Machine-learning estimates, not calculations

formula	functional	work of separation per unit area [J/m²]
Cmcm ScSi(010) on Cmcm FeAl₆(001)	ML-r²SCAN+rVV10	2.13
Fm-3m NdTe(100) on P63/mmc Ru(10-10)	ML-r²SCAN+rVV10	2.85